Estimates for ideal, clean interfaces

1. Pbcn Mo2C(101) on P-3m1 BaMg2As2(0001): ML-estimated r²SCAN+rVV10 (remark: this method failed a lab check: work of separation) work per unit area to separate the interface into two free surfaces 1.92 J/m2
2. Zr5Al3C(10-11) deposited on nickel subsulfide (21-31): ML-estimated r²SCAN+rVV10 work per unit area to separate the interface into two free surfaces 3.18 J/m2